# Surrogate-model predictions (not first-principles results)

Within ML-r2SCAN with HSE06 band edges, a C vacancy in B5C3N4 in R-3m, No. 166 (at the chemical potential limit most favorable to the defect) (remark: further charges may be stable) is found to have a midgap formation energy of 3.8 eV.
amorphous Al37La36Zr27 oxide was studied in ML-r2SCAN+rVV10 (remark: a learned potential made the glass), where its E equals 107 GPa.
Within ML-r2SCAN+rVV10, K2ScReC6N6 in Fm-3m, No. 225 is found to have a bulk elastic modulus of 78 GPa.
Within ML-DFT (r2SCAN), In in Ir at 650 K is found to have a grain-boundary segregation free energy ΔG_seg of -0.8 eV.
SrTiN2(001)/BaO2(001) was studied in ML-r2SCAN+rVV10 with HSE06 band edges, where its valence band offset Ev(SrTiN2) − Ev(BaO2) equals 2.0 eV.
AlSrGeH in P3m1, No. 156 was studied in ML-r2SCAN+rVV10, where its predicted VBM–CBM gap equals 1.0 eV.
Within ML-DFT (r2SCAN), the Cu-Sn-Ga compound Cu2SnGa in P4/mmm, No. 123 is found to have a bulk resistivity at room temperature of 9 uOhm cm.
Within ML-HSE06+SOC, the HgZnS (Hg content 56.25%)/InAlP (In content 6.25%) heterojunction, pseudomorphic on GaAs(001) (remark: this method failed a lab check) is found to have a conduction band offset Ec(In0.0625Al0.9375P) − Ec(Hg0.5625Zn0.4375S) of 0.8 eV.
strontium magnesium telluride (Sr3Mg5Te8) in R-3m, No. 166 was studied in ML-hybrid DFT (HSE06), where its high-frequency relative permittivity equals 6.8.
copper in rhodium at 850 K was studied in ML-DFT (r2SCAN), where its grain-boundary segregation free energy ΔG_seg equals -0.2 eV.
the In(101)/Nb3Sn(100) interface was studied in ML-r2SCAN+rVV10 (remark: this method failed a lab check), where its interface separation energy equals 2.5 J m-2.
Within an ML model of the study of a defect (r2SCAN, against HSE06's band edges), interstitial Ga in ZnO in Fm-3m (remark: further charges may be stable) is found to have a defect formation enthalpy at mid-gap EF under the growth conditions most favourable to the defect of 2.0 eV.
Ni2AuIn3 in Cm was studied in ML-DFT (r2SCAN), where its formation energy equals -0.2 eV atom⁻¹.
Within ML-r2SCAN+D3, melt-quenched amorphous As–Sb–S (37 at.% As, 20 at.% Sb and 43 at.% S) (remark: a learned potential made the glass) is found to have a predicted band gap Eg excluding band-tail states of 1.6 eV.
Within ML-r2SCAN+rVV10, 2L-Nb2P (remark: this method failed a lab check) is found to have a separation work of 0.43 J m-2.
Within ML-r2SCAN+rVV10, Cd2GeAs4 in I4122, No. 98 (remark: without LO-TO splitting) is found to have an ω_max(Γ) of 276 cm⁻¹.